These calculated values have been blurred a little, so none is exact.

In this work, the upper bound on the 3D migration barrier for vacancy-assisted diffusion of substitutional germanium on aluminum sites in θ-Al2O3 (q=-2) at the approximate r²SCAN level is 3.87 eV.
The value we adopt for the approximate r²SCAN upper bound on the 3D migration barrier of In_i diffusion in wurtzite ZnO (q=+3) (remark: r2SCAN's barrier changed by +0.34 eV from the smaller supercell to the larger, so it may not be converged in the cell's size) is 1.8 eV.
The table lists the approximate r²SCAN upper bound on the 3D migration barrier for vacancy-assisted diffusion of substitutional nitrogen on oxygen sites in garnet Y3Al5O12 (q=-1) (remark: At the highest saddle the closed shell isn't the lowest electronic state) as 4.0 eV.
At the approximate r²SCAN level, the upper bound on the 3D migration barrier for vacancy-assisted diffusion of substitutional silver on titanium sites in hcp Ti is 0.56 eV.
The entry for Br_i diffusion in θ-Al2O3 (q=+1) records the approximate r²SCAN upper bound on the 3D migration barrier as 3.11 eV.
The upper bound on the 3D migration barrier that approximate r²SCAN assigns to Ge_i diffusion in zircon-type HfSiO4 (q=+4) (remark: r2SCAN's barrier changed by +0.46 eV from the smaller supercell to the larger, so it may not be converged in the cell's size) is 1.97 eV.
For S_i diffusion in polar orthorhombic HfO2 (q=+2), the upper-bound migration energy Em parallel to the (0 1 0) plane at the approximate r²SCAN level of theory is about 1.78 eV.
When Cl_i diffusion in rutile SnO2 (q=+1) is treated with approximate r²SCAN, the upper bound on the 3D migration barrier is about 1.02 eV.
Property: upper bound on the 3D migration barrier; system: Ni_i diffusion in bulk 2H-WSe2 (q=0); approximate r²SCAN value: 2.63 eV.
Approximate r²SCAN | vacancy-assisted diffusion of substitutional carbon on oxygen sites in α-quartz GeO2 (q=-2) | upper bound on the 3D migration barrier | 3.3 eV
The table lists the approximate r²SCAN upper-bound migration energy Em parallel to the (1 0 0) plane for vacancy-assisted diffusion of substitutional indium on aluminum sites in θ-Al2O3 (q=-3) as 2.48 eV.
The table lists the approximate r²SCAN upper-bound migration energy Em parallel to the (1 0 0) plane for Be_i diffusion in orthorhombic Si2N2O (q=+2) as about 1.9 eV.
If you need the upper bound on the 3D migration barrier for vacancy-assisted diffusion of substitutional cobalt on titanium sites in C54 TiSi2 (remark: The search reached its limit of time before it had tried every likely hop, so a lower path is likelier than usual), approximate r²SCAN gives 4.07 eV.
For Ar migration by the interstitial mechanism in SiO2 (P3221, α-quartz, charge 0), approximate r²SCAN gives the upper bound on the 3D migration barrier as 1.1 eV.
System: Fe_i diffusion in β-Ga2O3 (q=+3, unpaired electrons: 5); functional: approximate r²SCAN; upper bound on the 3D migration barrier: 0.76 eV.
In this work, the upper bound on the 3D migration barrier for As_i diffusion in ordered ferroelectric HfZrO4 (q=-1) at the approximate r²SCAN level is 1.9 eV.
For Al_i diffusion in tetragonal SnO (q=+3) (remark: The lowest form's or the saddle's largest moves, in the smaller cell and then in HSE06, add up to over 0.8 Å, so HSE06's value is less sure), the upper bound on the 3D migration barrier at the approximate r²SCAN level of theory is about 2.42 eV.
The upper-bound migration energy Em parallel to the (0 1 0) plane that approximate r²SCAN assigns to Ga_i diffusion in ordered ferroelectric HfZrO4 (q=+3) is 2.4 eV.
